These notes report only estimates from a machine-learned model of what the named methods would give, not calculations or measurements. Some random noise has been added.

Method: ML-estimated r2SCAN+rVV10; property: work of separation (relaxed, with the impurity staying on whichever surface gives the lower energy); structure: the NiAl(110)/α-MoB-type WB(110) stack with 1.3e15 S atoms per square centimetre between the layers (remark: this method has passed no lab check, and failed one on pairs that react); value: 2.09 J/m².
Entry for an interstitial Pt atom at the interface of ScAl3 on Si(110) (remark: an idealized interface): ML-estimated r2SCAN segregation energy (dopant energy at the best interface site minus that inside the semiconductor) = -2.5 eV.
The work of adhesion (energy per area to part the interface into relaxed surfaces, leaving the impurity where the energy is lower) that ML-estimated r2SCAN assigns to Si-ended W5Si3(110) (W5Si3 structure) coated with Sb(0001), with 6.7 atoms/nm² of Cl at the boundary (remark: not checked against measurements) is 0.2 J/m2.
For an extra Zr atom between lattice sites next to interstitial Cr in Ge, the pairing energy (isolated neutral defects minus neutral pair, positive if bound) expected from ML-estimated HSE06 is 1.46 eV.
ML-estimated HSE06 predicts the defect binding energy (pair and separate parts all uncharged, positive means bound) for substitutional P on the O site with the Ti monovacancy as its nearest neighbour in anatase TiO2 to be 6.7 eV.
The ML-estimated r2SCAN best-site segregation energy for the Zn_Si substitutional defect at the buried interface of Lu (hcp)-covered Si(001) (remark: an idealized interface) is -2.19 eV.
ML-estimated r2SCAN puts the segregation energy for one C atom in place of a host Si atom at the interface between amorphous Ho2Si2O7 and Si(001) (remark: an idealized interface; a learned potential made the glass) at about -1.19 eV.
Estimated complex binding energy (sum of the two neutral formation energies minus that of the neutral pair) for SiGe with an interstitial Ta atom sitting right next to an interstitial Co atom (ML-estimated HSE06): 1.28 eV.
The interfacial segregation energy (energy at the preferred interface site, taking the semiconductor interior as zero) that ML-estimated r2SCAN assigns to Ga at a site normally held by Si at the boundary between Si(001) and a film of NbCrN (remark: an idealized interface) is -0.5 eV.
With ML-estimated HSE06, the binding energy for Mn at an interstitial site and Ta on a host lattice site side by side in silicon (remark: all defects neutral) is 1.8 eV.
What does ML-estimated r2SCAN give for the dopant segregation energy of B occupying one Si site at the buried interface of Pd-covered Si(001) (remark: an idealized interface)? -1.02 eV.
System: the In2SbV cluster in germanium; functional: ML-estimated HSE06; full dissociation energy (cost of separating the cluster into a vacancy and individual dopants, all neutral): 3.7 eV.
[ML-estimated HSE06] The full dissociation energy (cost of separating the cluster into a vacancy and individual dopants, all neutral) for a single Ga3AsV defect in Si (Fd-3m) is about 5.7 eV.
For the Ag(001)/ZrO2(001) (tetragonal zirconia structure) interface after the addition of Mn at an areal density of 12.4 nm^-2 (remark: this method failed a lab check: a work of adhesion's change between two substrates), the ML-estimated r2SCAN+rVV10 impurity-modified work of separation is about 2.49 J/m².
In this work, the interfacial work of separation for the interface between Ta(110) and TiAl-ended Ti3AlN(001) (antiperovskite structure) containing 3.0 atoms/nm² of Si (remark: not checked against measurements) at the ML-estimated r2SCAN level is 3.34 J/m².
Checked the ML-estimated r2SCAN segregation energy (dopant energy at the best interface site minus that inside the semiconductor) for a single Te atom replacing Si at the interface of Si(001) with an overlayer of amorphous AlO1.29N0.14 (remark: an idealized interface; a learned potential made the glass) and got about -0.80 eV.
The ML-estimated HSE06 result for the pairwise binding energy of the nearest-neighbour pair of an interstitial Hf atom and the O_N substitutional defect in wurtzite GaN (remark: all defects neutral) is 0.26 eV.
